Within ML-r²SCAN+rVV10, Cs3VO3S (C2/m, no. 12) is found to have a predicted band gap of 3.29 eV. Within ML-DFT (r2SCAN), the CoLu/a-ZrO2 interface, with 2 interfacial O atoms per nm² (remark: a learned potential made the glass; this method failed a lab check) is found to have an effective work function of 3.55 eV. Within ML-DFT (r2SCAN), Mg3Ag2Au intermetallic (P-3m1, no. 164) is found to have a shear modulus of 31.8 GPa. Within ML-DFT (r2SCAN), the (100) surface of CaHgMn2Te4 (I-42m) is found to have a surface energy of 0.29 J/m2. Within ML-DFT (r2SCAN), the (100) facet of TaIr6InB (tantalum iridium indium boride) (F-43m, no. 216) is found to have a work function of 4.79 eV. Within ML-r²SCAN+rVV10 with HSE06 band edges, the NiSi(011)/RbI(110) interface, fit 4 (remark: this method failed a lab check) is found to have an electron barrier of 2.04 eV. amorphous Zr oxynitride with 30% N was studied in ML-DFT (r2SCAN) (remark: a learned potential made the glass), where its static dielectric constant equals 28.0. beryllium hydride (Pa-3, no. 205) was studied in ML-TASK, where its predicted band gap equals 5.19 eV.